Machine-learning estimates, not calculations

Crystal, Case, Method, Result
α-Al2O3, Te on the O sublattice next to Si at a site normally held by O, ML-HSE06, binding energy of the complex formed via Si_O(+2) + Te_O(0) → Si_O–Te_O(+2) 2.37 eV
silicon, P on Si's site next to interstitial Co, ML-estimated HSE06, binding energy (positive if they attract) (between neutral defects) 0.24 eV